Estimates, from a fitted model

ML-estimated bandgap [eV]
Ba3Dy0.12GeBi1.88S8: 1.7
Mn0.95Co0.05V2O6: 1.3
Al0.95Ga0.05As0.8Sb0.2: 1.8
Na0.11Zn0.8Ge1.2Ga0.89N3: 3.1
MgO6Sr2Tc: 1.0
Mg0.96Zn0.04Se: 4.4
InPrS3 (P61): 1.6
Ba5Au3O9F (Cm): 2.3